{"compound": "Ga₂ZrO₅", "space_group": "Cmcm", "method": "ML-r2SCAN", "effective mass of electrons [m0]": 0.42}
{"compound": "Ca₂In₉Ga₉Rh₄", "space_group": "P3m1", "method": "ML-r2SCAN", "plasma energy [eV]": 3.84}